glassy SnO2-Ga2O3-ZrO2 (molar ratio 58.8:17.6:23.5) | ML-r²SCAN+rVV10 (remark: a learned potential made the glass) | density: 6.02 g/cm³
amorphous Al63Y31Zr6 oxide | ML-r²SCAN+rVV10 (remark: a learned potential made the glass) | density: 4.02 g/cm³
glassy SiO2-SnO2 (36 mol% SnO2, balance SiO2) | ML-r²SCAN+rVV10 (remark: a learned potential made the glass) | density: 3.58 g/cm³
glassy Te46Si40Se14 | ML-r²SCAN+rVV10 (remark: a learned potential made the glass) | density: 4.00 g/cm³
glassy Se82S14As4 | ML-r²SCAN+rVV10 (remark: a learned potential made the glass) | density: 3.91 g/cm³
melt-quenched amorphous Ni75Zn25 | ML-r2SCAN (remark: a learned potential made the glass) | density: 8.80 g/cm³
glassy Si0.51W0.49O1.12N0.91 | ML-r²SCAN+rVV10 (remark: a learned potential made the glass) | density: 5.73 g/cm³
glassy HfO2-BaO (molar ratio 75:25) | ML-r²SCAN+rVV10 (remark: a learned potential made the glass) | density: 8.11 g/cm³
amorphous Al80Zr20 oxynitride with 30% N | ML-r²SCAN+rVV10 (remark: a learned potential made the glass) | density: 3.72 g/cm³
glassy Se66Ge18Sb16 | ML-r²SCAN+rVV10 (remark: a learned potential made the glass) | density: 4.56 g/cm³
glassy Ti0.78Y0.22O1.15N0.49 | ML-r²SCAN+rVV10 (remark: a learned potential made the glass) | density: 4.39 g/cm³
amorphous Ge63As10Se22S5 | ML-r²SCAN+rVV10 (remark: a learned potential made the glass) | density: 4.88 g/cm³
amorphous Hf67Ge33 oxide | ML-r²SCAN+rVV10 (remark: a learned potential made the glass) | density: 7.69 g/cm³
melt-quenched amorphous Ni76P14Zr10 | ML-r2SCAN (remark: a learned potential made the glass) | density: 8.21 g/cm³
glassy In2O3-SnO2-GeO2-ZnO (molar ratio 42.9:24.3:20:12.9) | ML-r²SCAN+rVV10 (remark: a learned potential made the glass) | density: 6.43 g/cm³
glassy SnO2-ZnO-GeO2 (molar ratio 74:18:8) | ML-r²SCAN+rVV10 (remark: a learned potential made the glass) | density: 6.31 g/cm³